Predictions of a model fitted to DFT for known or invented materials:

orthorhombic Ba(OH)Br in No. 62, oxygen vacancy (V$_{\mathrm{O}}$) by ML-r2SCAN with HSE06 band edges (remark: further charges may be stable) -> E(1+/0) - E$_{VBM}$ 2.37 eV